Rough figures, taken from calculations and perturbed at random

compound & space group & case & theory & remark & result \\
\hline
monoclinic HfO$_{2}$ & P2$_{1}$/c & Ba$_\text{Hf}$-N$_\text{O}$ complex & approximate hybrid DFT (HSE06) & - & ε(−/3−) − E$_{v}$ 2.9 eV \\
cubic Sc$_{2}$O$_{3}$ & Ia$\bar{3}$ & Al$_\text{Sc}$-V$_\text{Sc}$ complex & approximate hybrid DFT (HSE06) & - & E$_{b}$ (positive means attraction) for Fermi level in the middle of the gap -0.2 eV \\
ZnGaInO$_{4}$ & P2/m & Zn$_\text{Ga}$-Zn$_\text{Ga}$ complex, ordered mixed crystal & approximate hybrid DFT (HSE06) & - & ε(−/2−) − E$_{v}$ 0.98 eV \\
cubic GaP & - & Mg$_\text{Ga}$-O$_\text{P}$ complex & approximate hybrid DFT (HSE06) & - & E$_{b}$ (positive means attraction) for Mg$_\text{Ga}$ (q = -1) + O$_\text{P}$ (q = -1) → (Mg$_\text{Ga}$-O$_\text{P}$) (q = -2) 0.22 eV \\
2H-WS$_{2}$ & P6$_{3}$/mmc & Cl$_\text{S}$-Re$_\text{W}$ complex & approximate hybrid DFT (HSE06) & the donor level of Re_W is probably too deep & E$_{b}$ (positive means attraction) for neutral defects 0.91 eV \\
Ni & Fm-3m & Re migration by the vacancy mechanism, fcc, on Ni's site, paired with a vacancy of Ni & approximate DFT (r2SCAN) & - & 3D migration energy barrier E$_{m}$ 1.62 eV \\
zinc-blende SiGe & - & C$_\text{Si}$-P$_\text{Ge}$ complex, ordered mixed crystal & approximate hybrid DFT (HSE06) & C_Si–P_Ge(0) can rearrange into a lower defect; C_Si(0) can rearrange into a lower defect & E$_{b}$ (positive means attraction) for neutral defects -0.37 eV \\
monoclinic Ga$_{2}$O$_{3}$ & - & Hf$_\text{Ga}$-Sn$_\text{Ga}$ complex & approximate hybrid DFT (HSE06) & - & E$_{b}$ (positive means attraction) for neutral defects -0.66 eV \\
4H-SiC & P6$_{3}$mc & B$_\text{C}$-O$_\text{i}$ complex & approximate hybrid DFT (HSE06) & - & ε(2+/+) − E$_{v}$ 0.32 eV \\
ZrO2 & P21/c & W migration by the interstitial mechanism, monoclinic, charge +6 & approximate DFT (r2SCAN) & r2SCAN's barrier changed by -0.81 eV from the smaller supercell to the larger, so it may not be converged in the cell's size; The r2SCAN search in 96 sites also met a path whose top is at only about 2.0 eV & migration energy barrier along the [1 0 1] direction 2.13 eV \\
C & Fd$\bar{3}$m & B$_\text{C}$-Ge$_\text{C}$ complex & approximate hybrid DFT (HSE06) & - & E$_{b}$ (positive means attraction) for neutral defects 0.61 eV \\
diamond-cubic Ge & Fd$\bar{3}$m & B$_\text{Ge}$-V$_\text{Ge}$ complex & approximate hybrid DFT (HSE06) & - & E$_{b}$ (positive means attraction) for neutral defects -0.09 eV \\
rhombohedral AlLaO$_{3}$ & - & F$_\text{O}$-H$_\text{i}$ complex & approximate hybrid DFT (HSE06) & - & E$_{b}$ (positive means attraction) for F$_\text{O}$ (q = +1) + H$_\text{i}$ (q = -1) → (F$_\text{O}$-H$_\text{i}$) (q = 0) 1.35 eV \\
hafnon (HfSiO$_{4}$) & - & B$_\text{Si}$-V$_\text{O}$ complex & approximate hybrid DFT (HSE06) & - & ε(+/0) − E$_{v}$ 4.4 eV \\
α-Al2O3 & R-3c & Ga on Al's site next to Si on Al's site & approximate hybrid DFT (HSE06) & - & ε(+/−) − E$_{v}$ 7.39 eV \\
α-quartz SiO$_{2}$ & P3$_{2}$21 & S$_\text{O}$-V$_\text{Si}$ complex & approximate hybrid DFT (HSE06) & - & E$_{b}$ (positive means attraction) for Fermi level in the middle of the gap 6.15 eV \\